Surrogate-model predictions

RuAl(110)–B-ended TiB2(0001) interface
functional: estimated r2SCAN+rVV10
remark: this method has passed no lab check, and failed one on pairs that react
separation work: 5 J m-2

Fe(110)–IrSi(011) interface
functional: estimated r2SCAN+rVV10
remark: this method has passed no lab check, and failed one on pairs that react
separation work: 3.6 J m-2

antifluorite Rh2P(110) covered by α-W(100)
functional: estimated r2SCAN+rVV10
ideal work of separation (W_sep): 4.6 J m-2

cubic V3Sn(100) covered by L12 Ni3Si(100)
functional: estimated r2SCAN+rVV10
ideal work of separation (W_sep): 4.9 J m-2

rhombohedral AgScO2(01-12) covered by orthorhombic Ta5B6(010)
functional: estimated r2SCAN+rVV10
remark: this method failed a lab check: work of separation
ideal work of separation (W_sep): 2.3 J m-2

perovskite NdRhO3(001) covered by tetragonal AlGaAs2(112) [zincblende (110)]
functional: estimated r2SCAN+rVV10
ideal work of separation (W_sep): 2.1 J m-2

cubic YPt3(100) covered by cubic NiAl(110)
functional: estimated r2SCAN+rVV10
ideal work of separation (W_sep): 4.1 J m-2

Pm-3m YAg(110) on I41/amd Zr9S2(101)
functional: estimated r2SCAN+rVV10
ideal work of separation (W_sep): 2.4 J m-2

Pbcn W2C(010) on Pm-3m Sr3BiN(110)
functional: estimated r2SCAN+rVV10
remark: this method failed a lab check: work of separation
ideal work of separation (W_sep): 2 J m-2

cubic Laves phase HfMo2(100) covered by hexagonal Tb(10-10)
functional: estimated r2SCAN+rVV10
ideal work of separation (W_sep): 3.8 J m-2

TiAl(101) on Cu2O(111) (cuprite structure)
functional: estimated r2SCAN+rVV10
remark: this method failed a lab check: a work of adhesion's change between two substrates
separation work: 3.1 J m-2

orthorhombic NiGe(101) covered by orthorhombic Pt3Ge2(100)
functional: estimated r2SCAN+rVV10
ideal work of separation (W_sep): 3.5 J m-2

orthorhombic Ca3VN3(100) covered by HfO2(010) (Pbca)
functional: estimated r2SCAN+rVV10
ideal work of separation (W_sep): 1.3 J m-2

rhombohedral Bi2Te3(0001) covered by A15 Nb3Te(111)
functional: estimated r2SCAN+rVV10
remark: this method failed a lab check: work of separation
ideal work of separation (W_sep): 2.1 J m-2

P63/mmc Ru(0001) on P-31m SrSb2O6(10-11)
functional: estimated r2SCAN+rVV10
remark: this method failed a lab check: work of separation
ideal work of separation (W_sep): 1.8 J m-2

tetragonal Nb3B2(110) covered by orthorhombic Nb5B6(010)
functional: estimated r2SCAN+rVV10
ideal work of separation (W_sep): 4.7 J m-2